Source of all values: a machine-learned model estimating the named method's output, not calculations or measurements. Some random noise has been added.

Surrogate HSE06 | a single Co adatom and a single Mo adatom side by side in 1L WS2 | binding energy (cost of moving the two defects far apart, all species neutral) | 1.2 eV
Question: For a cluster of one N substituted next to a vacancy in silicon after capturing an extra W atom between lattice sites, what is the trap binding energy (last interstitial only, all species neutral, positive if trapped) in surrogate HSE06? Answer: 3.4 eV.
Entry for the Na–Al complex (Na_Si–Al_i) in Si: surrogate HSE06 binding energy (positive if they attract) (between neutral defects) = 4.7 eV.
In this work, the work of separation for the Ir(001)/rutile-type RuO2(110) interface after the addition of 0.82 ML of C (remark: this method has passed no lab check, and failed one on pairs that react) at the surrogate r2SCAN+rVV10 level is about 3.1 J/m^2.
For Nb on Al's site next to interstitial Li in zinc-blende AlAs (F-43m), surrogate HSE06 gives the complex binding energy (positive means attraction) for neutral defects as 1.0 eV.
Question: For Si on the Ge sublattice at the Ge(111) face beneath a layer of WNi4 (remark: an idealized interface), what is the best-site segregation energy in surrogate r²SCAN? Answer: -0.8 eV.
Surrogate HSE06 puts the binding energy (positive if they attract) (between neutral defects) for Mo on Si's site next to Pd on Si's site in diamond cubic Si (Fd-3m) at 0.67 eV.
Surrogate r²SCAN predicts the interface segregation energy (referenced to the dopant inside the semiconductor, negative if the best interface site attracts it) for the Ge-on-Si substitution in the interfacial region of Ru/Si(111) (remark: an idealized interface) to be 0.1 eV.
Entry for P on As's site next to interstitial H in zinc-blende GaAs (F-43m): surrogate HSE06 E_bind for neutral pair from neutral constituents (> 0 is attractive) = 0.3 eV.
Turning to an interstitial Pd atom next to an interstitial vanadium atom in 2H-WSe2, the surrogate HSE06 binding energy of the complex (neutral defects, isolated defects minus complex) amounts to about 0.8 eV.
Turning to an interstitial S atom at an interface site in the PtGe2/Ge(111) stack (remark: an idealized interface), the surrogate r²SCAN interface segregation energy (lowest-energy interface site minus semiconductor bulk site) amounts to about -1.89 eV.
System: a complex of a Ga-on-Al substitution and a C-on-Al substitution in theta-aluminium oxide; functional: surrogate HSE06; binding energy Eb for neutral pair from neutral constituents (> 0 is attractive): -0.5 eV.
